Machine-learning estimates for real and hypothetical materials

crystal  space group  case  theory  remark  result
Sb3PH4O8  #62  -  ML-r2SCAN  -  estimated band gap 3.91 eV
HfThBi  Cmcm  (021) surface  ML-r2SCAN+rVV10  -  work function 3.67 eV
Sr2ZnN2  #139  Mn substitutional on Zn  ML-HSE06  further charges may be stable  transition level above valence band (0/-1) 1.12 eV
C6H6Cl2CuN4  #4  -  ML-r2SCAN+rVV10  -  electron effective mass 17.7 electron masses